These calculated values have been blurred a little, so none is exact

An aluminum dopant on a silicon site neighboring a beryllium dopant on a silicon site (Al_Si–Be_Si) in 4H-silicon carbide was studied in approximate HSE06 hybrid DFT, where its transition level above valence band (0/-1) equals 0.54 eV. Within approximate r2SCAN meta-GGA, indium interstitial migration in monoclinic hafnium oxide (charge state +1) is found to have a migration barrier (within the (1 0 0) plane) of 1.32 eV. A lithium dopant on a gallium site neighboring a magnesium dopant on a gallium site (Li_Ga–Mg_Ga) in alpha-gallium nitride was studied in approximate HSE06 hybrid DFT, where its binding energy (positive if they attract) (Li_Ga(-2) + Mg_Ga(-1) → Li_Ga–Mg_Ga(-3)) equals -0.99 eV. Within approximate HSE06 hybrid DFT, Ca on La's site next to Mg on Al's site in rhombohedral LaAlO3 (R-3c) (remark: the host may rearrange around Ca_La–Mg_Al(+1)) is found to have a transition level above valence band (+1/0) of 0.39 eV. Cl on O's site next to Ge on Zr's site in monoclinic ZrO2 (P21/c) was studied in approximate HSE06 hybrid DFT (remark: Cl_O–Ge_Zr(+5) may not be converged; the host may rearrange around Cl_O–Ge_Zr(+5)), where its transition level below conduction band (+5/+1) equals 4.91 eV. A vacancy of Ge next to interstitial H in zinc-blende SiGe (F-43m) (an ordered alloy) was studied in approximate HSE06 hybrid DFT (remark: v_Ge–H_i(-1) can rearrange into a lower defect; v_Ge–H_i(-2) can rearrange into a lower defect), where its transition level above valence band (-1/-2) equals 0.86 eV. Within approximate HSE06 hybrid DFT, substitutional carbon neighboring a cobalt interstitial defect (C_Si–Coᵢ) in diamond cubic silicon is found to have a binding energy (positive if they attract) (between neutral defects) of 0.44 eV. Ge migration by the vacancy mechanism in GaP (F-43m) (zinc-blende, on Ga's site, paired with a vacancy of Ga, charge -2) was studied in approximate r2SCAN meta-GGA, where its migration barrier (in all three dimensions) equals 2.17 eV.